the junction between CdSe and MgSe1−xTex (x = 0.125), (001) orientation, at the in-plane lattice constant of GaAs was studied in ML-HSE06+SOC (remark: this method failed a lab check), where its electron barrier from the first layer into the second equals 1.19 eV. Within ML-HSE06+SOC, the junction between Si0.75Ge0.125Sn0.125 and Si1−xGex (x = 0.53125), (110) orientation, at the in-plane lattice constant of GaP (remark: this method failed a lab check) is found to have an electron barrier from the first layer into the second of 0.34 eV. the junction between GaAs and Hg0.1875Cd0.5Mg0.3125S, (001) orientation, at the in-plane lattice constant of GaAs was studied in ML-HSE06+SOC (remark: this method failed a lab check), where its electron barrier from the first layer into the second equals -0.50 eV. the junction between GaAs1−xSbx (x = 0.625) and In0.3125Ga0.6875As0.8125P0.1875, (001) orientation, at the in-plane lattice constant of In0.6875Al0.3125P was studied in ML-HSE06+SOC (remark: this method failed a lab check), where its electron barrier from the first layer into the second equals -0.43 eV. Within ML-HSE06+SOC, Al0.0625Ga0.9375N/In0.125Ga0.875N on GaN(0001) (remark: this method failed a lab check) is found to have an electron barrier from the first layer into the second of -0.43 eV. GaAs0.1875P0.8125/Al0.6875Ga0.3125P on GaAs(001) was studied in ML-HSE06+SOC (remark: this method failed a lab check), where its electron barrier from the first layer into the second equals -0.28 eV. the junction between InxGa1−xAs (x = 0.125) and In0.375Al0.625As0.5P0.5, (001) orientation, at the in-plane lattice constant of GaAs was studied in ML-HSE06+SOC (remark: this method failed a lab check), where its electron barrier from the first layer into the second equals 0.33 eV. Within ML-HSE06+SOC, the junction between InxGa1−xAs (x = 0.25) and ZnS1−xSex (x = 0.625), (001) orientation, at the in-plane lattice constant of GaAs (remark: this method failed a lab check) is found to have an electron barrier from the first layer into the second of 0.40 eV.